Estimates for ideal, clean interfaces

[surrogate r2SCAN+rVV10] P-43m Cu3TaSe4(110) on top of F-43m InSb(110): interfacial work of separation = 0.55 J m-2
[surrogate r2SCAN+rVV10] P6/mmm NbAu2(10-10) on Fdd2 PtF4(010) (remark: this method failed a lab check: work of separation): interfacial work of separation = 5.32 J m-2
[surrogate r2SCAN+rVV10] P63/mmc Lu(10-10) on P-3m1 CaCd2As2(0001) (remark: this method failed a lab check: work of separation): interfacial work of separation = 2.27 J m-2
[surrogate r2SCAN+rVV10] Fm-3m Rh(100) on top of Cmce LaOS(110) (remark: this method failed a lab check: work of separation): interfacial work of separation = 1.83 J m-2
[surrogate r2SCAN+rVV10] Ag(001) bonded to YAlO3(100) (remark: this method failed a lab check: a work of adhesion's change between two substrates): interfacial work of separation = 0.93 J m-2
[surrogate r2SCAN+rVV10] P-3m1 MgO2H2(0001) on top of P6_3/mmc MoTe2(0001): interfacial work of separation = 0.23 J m-2
[surrogate r2SCAN+rVV10] Fm-3m Co2MnGe(110) on top of Pm-3m NbO(100): interfacial work of separation = 4.14 J m-2
[surrogate r2SCAN+rVV10] P63mc CdS(11-20) on Cmcm CaSO4(010): interfacial work of separation = 0.51 J m-2
[surrogate r2SCAN+rVV10] I-4 Ti3Ge(110) on top of C2/c Ta6S(100): interfacial work of separation = 3.88 J m-2
[surrogate r2SCAN+rVV10] P4/nmm BaZrN2(001) on top of I4/mmm Ba2ZrO4(001): interfacial work of separation = 1.48 J m-2
[surrogate r2SCAN+rVV10] R3m Sb2TeSe2(0001) on P-3m1 Pd3P2S8(0001): interfacial work of separation = 0.16 J m-2
[surrogate r2SCAN+rVV10] Pnma YScO3(001) on R-3m KLuS2(10-14): interfacial work of separation = 1.01 J m-2
[surrogate r2SCAN+rVV10] Al(001) bonded to B-terminated MgB2(10−14) (remark: this method has passed no lab check, and failed one on pairs that react): interfacial work of separation = 1.77 J m-2
[surrogate r2SCAN+rVV10] P6_3/mmc Cr2AlC(0001) on top of Pm-3m TbHg(111): interfacial work of separation = 3.29 J m-2
[surrogate r2SCAN+rVV10] Cmcm TaB(111) on top of P6_3/mmc PdTe(10-10): interfacial work of separation = 2.12 J m-2
[surrogate r2SCAN+rVV10] P6_3/mmc Ta2GaC(0001) on top of R-3c Al2O3(01-12) (remark: this method failed a lab check: work of separation): interfacial work of separation = 2.3 J m-2
[surrogate r2SCAN+rVV10] R-3m RbTbSe2(10-14) on top of P4_2/mnm GeO2(100): interfacial work of separation = 0.52 J m-2
[surrogate r2SCAN+rVV10] Fm-3m Al(111) on top of P3_121 BaZnO2(0001) (remark: this method failed a lab check: work of separation): interfacial work of separation = 1.26 J m-2
[surrogate r2SCAN+rVV10] I41/amd YPO4(110) on Pnnm OsSb2(010): interfacial work of separation = 0.33 J m-2
[surrogate r2SCAN+rVV10] Fd-3m ZrW2(111) on top of Pm-3m HoTl(110): interfacial work of separation = 3.53 J m-2
[surrogate r2SCAN+rVV10] P4/mmm TiAl(101) on top of Pm-3m HoRh(111): interfacial work of separation = 3.46 J m-2
[surrogate r2SCAN+rVV10] Im-3m Fe(111) on top of Cmcm HfTe5(010): interfacial work of separation = 1.38 J m-2
[surrogate r2SCAN+rVV10] Pnma IrGe(101) on I41/amd WB(001): interfacial work of separation = 3.57 J m-2
[surrogate r2SCAN+rVV10] P63/mmc Ru2B3(10-10) on P42/mnm TiO2(110) (remark: this method failed a lab check: work of separation): interfacial work of separation = 1.76 J m-2
[surrogate r2SCAN+rVV10] Pm-3m LaMg(100) on I4/m Hf5Te4(100): interfacial work of separation = 1.06 J m-2
[surrogate r2SCAN+rVV10] Cu3Au(111) bonded to CoSi2(110) (remark: this method has passed no lab check, and failed one on pairs that react): interfacial work of separation = 2.94 J m-2
[surrogate r2SCAN+rVV10] I4/mmm HfH2(112) on top of P6/mmm HfB2(10-11): interfacial work of separation = 2.59 J m-2
[surrogate r2SCAN+rVV10] P4_2/mnm MoO2(001) on top of P4/nmm ZrSiSe(001): interfacial work of separation = 1.25 J m-2
[surrogate r2SCAN+rVV10] P6_3/mmc PtSn(10-10) on top of I-42d ZnGeAs2(101) (remark: this method failed a lab check: work of separation): interfacial work of separation = 1.13 J m-2
[surrogate r2SCAN+rVV10] Fm-3m CaF2(111) on top of P-1 Mg2V2O7(001): interfacial work of separation = 0.95 J m-2
[surrogate r2SCAN+rVV10] P4_2/mnm RuO2(110) on top of C2/m Ca3V2O8(100) (remark: this method failed a lab check: work of separation): interfacial work of separation = 0.79 J m-2
[surrogate r2SCAN+rVV10] P4/nmm InBi(001) on Fd-3m ScNi2(100): interfacial work of separation = 2.08 J m-2